Predictions of a model fitted to DFT for possibly hypothetical materials

Calculations on O migration by the vacancy mechanism in Ge3RuO8 in Immm (path: the easiest) with ML-r2SCAN on a learned potential's paths yield a migration barrier of 1.56 eV.